Surrogate-model predictions

cubic Al(110) grown on cubic ThRh₃(111) / ML-predicted r2SCAN+rVV10 / work of separation per unit area 3.62 J/m^2
TiSi₂(001) (Cmcm) grown on cubic ZrRh₃(100) / ML-predicted r2SCAN+rVV10 / work of separation per unit area 4.87 J/m^2
hexagonal Cr₂AlC(0001) grown on hexagonal TaGe₂(101̄1) / ML-predicted r2SCAN+rVV10 / work of separation per unit area 4.03 J/m^2
tetragonal In(101) grown on cubic ZnCr₂O₄(110) / ML-predicted r2SCAN+rVV10 (remark: this method failed a lab check: work of separation) / work of separation per unit area 1.3 J/m^2
cubic ThN(111) grown on cubic LaZn(100) / ML-predicted r2SCAN+rVV10 / work of separation per unit area 2.31 J/m^2
tetragonal KAlF₄(001) grown on SiO₂(100) (P4₁2₁2) / ML-predicted r2SCAN+rVV10 / work of separation per unit area 0.49 J/m^2
cubic Pt(100) grown on cubic NaF(100) / ML-predicted r2SCAN+rVV10 (remark: this method failed a lab check: work of separation) / work of separation per unit area 0.43 J/m^2
orthorhombic Pt₃Ge₂(101) grown on orthorhombic Cd₂GeAs₄(001) / ML-predicted r2SCAN+rVV10 (remark: this method failed a lab check: work of separation) / work of separation per unit area 1.23 J/m^2